Estimates for ideal, clean interfaces

| Crystal | Theory | Remark | Ideal work of separation [J m-2] |
|---|---|---|---|
| hexagonal SrPd5 (10-10)/hexagonal MgB2 (0001) | ML-predicted r2SCAN+rVV10 | - | 3.77 |
| rutile-type RuO2 (110)/orthorhombic NiSi (001) | ML-predicted r2SCAN+rVV10 | - | 2.76 |
| cubic CoGa (110)/1:2 ordered perovskite Ba3MgNb2O9 (10-12) | ML-predicted r2SCAN+rVV10 | this method failed a lab check: work of separation | 1.15 |
| hexagonal NbN (10-11)/hcp Er (10-11) | ML-predicted r2SCAN+rVV10 | - | 3.3 |
| hexagonal LaGa2 (10-12)/face-centered cubic Rh (100) | ML-predicted r2SCAN+rVV10 | - | 3.67 |
| CuZn (110)/YTaO4 (−111) interface | ML-predicted r2SCAN+rVV10 | this method failed a lab check: a work of adhesion's change between two substrates | 0.68 |
| cubic YB12 (111)/hexagonal WS2 (0001) | ML-predicted r2SCAN+rVV10 | this method failed a lab check: work of separation | 0.54 |
| cubic ThN (111)/trigonal Ni2In3 (0001) | ML-predicted r2SCAN+rVV10 | - | 2.7 |
| orthorhombic Pd3Te2 (010)/marcasite-type NiSb2 (010) | ML-predicted r2SCAN+rVV10 | - | 1.71 |
| P-421m BaSe3(100) on Fm-3m LaP(100) | ML-predicted r2SCAN+rVV10 | - | 0.96 |
| Im-3m Fe(111) on P213 ZrOS(100) | ML-predicted r2SCAN+rVV10 | this method failed a lab check: work of separation | 2.09 |
| hexagonal Mg (0001)/tetragonal AgAlSe2 (101) | ML-predicted r2SCAN+rVV10 | this method failed a lab check: work of separation | 0.97 |